Estimated by a model fitted to DFT

* hafnium dioxide (space group Pca21), complex of a Li substitutional on Hf and a Si substitutional on Hf (Li_Hf–Si_Hf): estimated HSE06 complex binding energy for neutral defects (isolated defects minus complex) 1.31 eV
* B1 magnesia, complex of a La substitutional on Mg and a Zn substitutional on Mg (La_Mg–Zn_Mg): surrogate HSE06 complex binding energy for La_Mg^• + Zn_Mg^× → (La_Mg-Zn_Mg)^• (isolated defects minus complex) 0.17 eV
* c-indium sesquioxide, complex of a Nb substitutional on In and a S substitutional on O (Nb_In–S_O): ML-estimated HSE06 complex binding energy for Nb_In^•• + S_O^•• → (Nb_In-S_O)^•••• (isolated defects minus complex) -1.12 eV
* sinoite (disilicon dinitride oxide), complex of a Ge substitutional on Si and interstitial Si (Ge_Si–Si_i): surrogate HSE06 complex binding energy for Ge_Si^× + Si_i′′ → (Ge_Si-Si_i)′′ (isolated defects minus complex) 1.39 eV
* 4H-SiC (space group P63mc), F on C's site next to S on C's site: ML-estimated HSE06 complex binding energy for F_C^• + S_C^•• → (F_C-S_C)^••• (isolated defects minus complex) 0.16 eV
* zinc blende gallium(III) antimonide, complex of an Al substitutional on Ga and K at an interstitial site (Al_Ga–K_i): ML-HSE06 complex binding energy for Fermi level in the middle of the gap (isolated defects minus complex) 0.03 eV
* hafnium zirconate (space group Pc), complex of a Ge substitutional on Zr and a Sb substitutional on Hf (Ge_Zr–Sb_Hf), ordered mixed crystal: surrogate HSE06 complex binding energy for Ge_Zr^• + Sb_Hf^• → (Ge_Zr-Sb_Hf)^•• (isolated defects minus complex) 0.02 eV
* molybdenite (molybdenum(IV) sulfide) (space group P63/mmc), complex of Li at an interstitial site and O at an interstitial site (Li_i–O_i): ML-estimated HSE06 complex binding energy for neutral defects (isolated defects minus complex) 0.2 eV